formula  space group  case  functional  remark  result
TaLuCa2O6(111) surface  Fm-3m, No. 225  from the bulk band edges  ML-DFT (r2SCAN)  -  ionization potential 3.80 eV
Lu6Si6Ge2Pt  P3m1, No. 156  -  ML-DFT (r2SCAN)  -  ħω_p 2.98 eV
RuGa/ZnTe(110) metal-semiconductor junction  -  -  ML-DFT (r2SCAN)  -  areal energy density of the interface 0.90 J/m²
PuS2O7  I-4m2  -  ML-r²SCAN+U  -  modulus of rigidity 21.8 GPa
a-Ca41B7.2O51.8  -  -  ML-r²SCAN+rVV10  a learned potential made the glass  mass density (ρ) 2.87 g/cc
crystalline Tc/a-ZrO2 interface, interfacial oxygen 4.5 nm⁻²  -  -  ML-DFT (r2SCAN)  a learned potential made the glass  work of adhesion Wad for rigid separation 2.46 J/m²
Nb4GeB2P  P-6m2  -  ML-r²SCAN+rVV10  -  modulus of rigidity 122 GPa
GeNb2Se6  C2/c, No. 15  Nb–Ge antisite pair, charge: 0  ML-DFT (r2SCAN)  -  close anti-site pair energy 1.94 eV
O3Ni2In4  C2/m, No. 12  -  ML-DFT (r2SCAN)  -  modulus of rigidity 35.4 GPa
ScAcNa2Te4  P2/m, No. 10  -  ML-r²SCAN+rVV10  -  mh* 0.64 m0
InAc2N3  Pnma, No. 62  -  ML-hybrid DFT (HSE06)  -  predicted energy gap 1.56 eV
junction between AlAsP (P fraction 0.625) and In0.5Al0.1875Ga0.3125P, strained to GaAs (110)  -  -  ML-HSE06 + spin-orbit coupling  this method failed a lab check  Ec(second layer) - Ec(first layer) 0.34 eV
Hg3Cu3Zn4O10  P-1, No. 2  neutral V_Cu defect, Cu-rich limit  ML-r²SCAN+rVV10  -  ΔEf 2.78 eV
RuBi2O7  Cmcm, No. 63  -  ML-r²SCAN+rVV10  -  predicted energy gap 0.00 eV
HgBaGeSe4  Ama2, No. 40  -  ML-r²SCAN+rVV10  -  incompressibility 31.4 GPa
Mg12PtGa3  Pmmm  -  ML-DFT (r2SCAN)  -  predicted energy gap 0.00 eV